Estimates, from a fitted model

Columns: ML-estimated volume per atom V₀ [Å³ per atom]; ML-estimated thermal conductivity κ [W/(m K)]
Eu2MoO6: 13.2 4.20
TaAlPt: 16.9 12.2
MnCoAs3: 15.9 3.80
Co2SeS3F2: 15.9 2.92
Ni3Al9Si: 14.6 34.4
KGeHO3: 14.0 2.20
As5Ba8HfPb: 35 0.55
Nb3As2H24O8N12: 9.5 1.61
CsMnTi3S3As3: 22 1.62
CdSb6S8F4: 22 0.86
Ca2Al4Si3.6Ge0.4H10O21: 8.9 2.65
Br4FeK: 33 1.16
CuBr0.03Cl1.97: 22 1.92
Cs2Os3H3C3S4O6: 18.4 1.80
Sr4TaGaO8: 14.0 1.66
Sr3Cu4SbS6O (Pnma): 19.9 0.70
Eu3Pb10I3O13: 21 1.46
Gd1.96Y0.04O3: 15.8 4.43
Ca7Ru4Br2O15: 13.8 2.77
Cs3Rh5H2O10: 15.3 3.21
Sr2CeRuO6: 14.0 2.47
Cs3Bi2I0.5Br8.5: 39 0.209
Mg2CuH2I3O2: 21 1.31
Ca3Pd4: 21 66